ML estimates for possibly hypothetical materials (not simulated directly):

ML-r2SCAN on a learned potential's paths run on gallium yttrium oxide GaY3O6 (Ia-3, no. 206), Ga interstitial migration, ion charge: 3, path: the easiest finished: migration barrier = 1.00 eV
ML-r2SCAN run on strontium scandium fluoride SrSc2F8 (C2/m, no. 12) finished: mean electron mass = 5.9 m_e
ML-r2SCAN+rVV10 run on melt-quenched amorphous Si–B–Al–O–N (32.7 at.% Si, 3.5 at.% B, 2.3 at.% Al, 36.3 at.% O and 25.2 at.% N) (remark: a learned potential made the glass) finished: Young's modulus = 134 GPa
ML-r2SCAN+U run on CoMnO8P2 (P2_1/m, no. 11), temperature: 300 K finished: isotopically pure lattice thermal conductivity = 6.2 W/(m K)
ML-r2SCAN+rVV10 run on melt-quenched amorphous Si10.1La9.1Hf8.7Al8.3O63.8 (remark: a learned potential made the glass) finished: formation energy = -3.43 eV/atom
ML-r2SCAN+rVV10 run on amorphous Zn55Sb45 oxide (remark: a learned potential made the glass) finished: density = 5.92 g/cm³
ML-r2SCAN+rVV10 with HSE06 band edges run on Ir (111) on a lithium niobate-type LiTaO3 (10−10) substrate finished: electron barrier = 1.98 eV
ML-r2SCAN+rVV10 run on Mo (100)/single-layer InSe contact finished: unrelaxed work of separation = 4.78 J/m²
ML-r2SCAN run on zirconium vanadium germanide ZrVGe (I4/mmm, no. 139) finished: energy of formation = -0.75 eV/atom
ML-HSE06 run on lead magnesium molybdenum oxide Pb2MgMoO6 (Fm-3m, no. 225) finished: electronic permittivity = 5.91
ML-r2SCAN with HSE06 band edges run on Mo5Si3 deposited on SiGe (110) (remark: this method failed a lab check) finished: electron barrier = 0.67 eV
ML-r2SCAN with hybrid band edges run on amorphous Sm0.7Sc0.3O1.5 on 4H-SiC (remark: a learned potential made the glass; this method failed a lab check; 4f levels left out) finished: electron barrier = -0.05 eV